Calculated results with some random noise added

[approximate HSE06] monoclinic HfO2, In_Hf-Y_Hf complex (remark: the host may rearrange around In_Hf–Y_Hf(0)): 0/-2 ionization level above the VBM = 0.88 eV